# Values estimated by a neural network for known or invented materials (not calculations)

Formula; Symmetry; Method; Remark; Predicted band gap [eV]
Dy2(CN2)3; C2/m; ML-GW (G0W0 from r2SCAN); 4f levels left out; 4.36
Rb2Ta5In2Ge3As8; P-4m2; ML-HSE; -; 0.00
K6Sn2Hg3GeSe12; P1; ML-HSE; -; 2.28
Ba3RaTi2Si2P8; P21/c; ML-G0W0 with spin-orbit coupling; -; 1.41
BeB4Te7; P2_1; ML-HSEsol; -; 1.60
HgAgCr2O8; P-1; ML-HSE; -; 1.71
Ca3PoO5; Cmmm; ML-HSE; -; 2.42
CaBeF4; I4_1/amd; ML-HSE; -; 10.05
Al3SiTe3P17; Pmn2_1; ML-HSE; -; 1.23
Pb2RhTaO6; P1; ML-HSE; -; 2.30
BaBeV3O9; C2/m; ML-HSE; -; 2.46
ordered Mg0.8Hg0.2O; C2/m; ML-GW (G0W0 from r2SCAN); -; 3.42